rhombohedral MgGa2TiN4 [#161] was studied in ML-r2SCAN, where its G equals 79 GPa.